Approximate values from a learned model (not simulated directly):

With ML-r²SCAN+rVV10, we obtain for Cmcm La3TaO7(100) on Pca21 Bi2MoO6(100) (remark: this method failed a lab check) a work of separation of 1.15 J/m².
With ML-r²SCAN, we obtain for HfNi2Si2 on CdS(0001) an interface energy of 0.28 J/m².
Calculations on a (01$\bar{1}$3)-oriented trigonal Ag$_{2}$In$_{3}$ surface [P$\bar{3}$m1] with ML-r²SCAN+rVV10 yield a work function of 4.20 eV.
With ML-r²SCAN, we obtain for a (010)-oriented orthorhombic Na$_{2}$BeS$_{2}$ surface [Ibam] (from the bulk band edges) an ionization energy of 4.71 eV.
With ML-r²SCAN, we obtain for a (001)-oriented tetragonal Hf$_{5}$Co$_{4}$Pd surface [P4/mmm] an adsorption energy of H by r2SCAN of -0.86 eV.
Calculations on Fm-3m Pd(100) on P21/c TaON(100) with ML-r²SCAN+rVV10 with HSE06 band edges (remark: this method failed a lab check) yield an electron barrier of 0.63 eV.
With ML-r²SCAN+U, we obtain for triclinic Ti$_{15}$SiO$_{32}$ [P1] a bulk modulus of 202 GPa.
Calculations on orthorhombic Mg$_{3}$Al$_{3}$N$_{5}$ [Pmm2] with ML-r²SCAN yield a hole mass of 1.73 m_e.
Calculations on RbLa2Ti2NbO10 [P4mm] with ML-r²SCAN yield an electron effective mass of 0.73 electron masses.
With ML-r²SCAN, we obtain for a HfIr$_{3}$ contact to InGaP$_{2}$(110) an interface energy of 0.41 J/m².
With ML-r²SCAN with HSE06 band edges, we obtain for a $\mathrm{Si_{Al}}$ center in tetragonal Al$_{2}$AsP [P$\bar{4}$m2] (remark: further charges may be stable) a transition level above valence band (+1/0) of 1.86 eV.
Calculations on a (106)-oriented tetragonal VCrFe surface [P4/nmm] with ML-r²SCAN yield a surface energy of 2.73 J/m².
With ML-r²SCAN+rVV10 with HSE06 band edges, we obtain for cubic TiN(100)/trigonal La$_{2}$O$_{3}$(01$\bar{1}$1), fit 3 (remark: this method failed a lab check) an electron barrier of 1.33 eV.
With ML-r²SCAN, we obtain for AuCr deposited on a-ZrO$_{2}$ (remark: a learned potential made the glass) a unrelaxed work of separation of 1.61 J/m².
Calculations on ZnAl2P2S [P3m1] with ML-r²SCAN yield a shear modulus of 45.9 GPa.
Calculations on Te interstitial migration in monoclinic Ga$_{5}$Te$_{6}$ [C2/m] (path: the easiest) with ML-r²SCAN+rVV10 on a learned potential's paths yield a migration barrier of 0.51 eV.